- amorphous B0.52Zr0.26Lu0.22O1.63: ML-r²SCAN+rVV10 (remark: a learned potential made the glass) E_form -3.16 eV per atom
- amorphous W0.63Te0.21Se0.16: ML-r²SCAN+rVV10 (remark: a learned potential made the glass) E_form 0.18 eV per atom
- amorphous Ti57Al35Ta8 oxide: ML-r²SCAN+rVV10 (remark: a learned potential made the glass) E_form -3.25 eV per atom
- amorphous Sr0.61Al0.39O1.2: ML-r²SCAN+rVV10 (remark: a learned potential made the glass) E_form -3.20 eV per atom
- amorphous silicon aluminum zinc oxynitride (Al/(Si+Al+Zn) = 0.31, Zn/(Si+Al+Zn) = 0.1, N/(N+O) = 0.36): ML-r²SCAN+rVV10 (remark: a learned potential made the glass) E_form -2.21 eV per atom
- amorphous Sn0.32Ga0.28In0.28Zr0.12O1.72: ML-r²SCAN+rVV10 (remark: a learned potential made the glass) E_form -2.07 eV per atom
- amorphous K0.74Ge0.26O0.89: ML-r²SCAN+rVV10 (remark: a learned potential made the glass) E_form -1.96 eV per atom
- amorphous Al58Ti29Hf13 oxide: ML-r²SCAN+rVV10 (remark: a learned potential made the glass) E_form -3.33 eV per atom
- amorphous H0.31N0.27Al0.21C0.21 (density 2.721 g/cm³): ML-r²SCAN+rVV10 (remark: a learned potential made the glass) E_form -0.49 eV per atom
- amorphous Zr0.54Ti0.46O2: ML-r²SCAN+rVV10 (remark: a learned potential made the glass) E_form -3.50 eV per atom
- amorphous Zn0.33Sn0.31Ti0.24Ga0.12O1.61: ML-r²SCAN+rVV10 (remark: a learned potential made the glass) E_form -2.15 eV per atom
- amorphous Ir0.47Co0.21P0.18Si0.14: ML-DFT (r2SCAN) (remark: a learned potential made the glass) E_form -0.25 eV per atom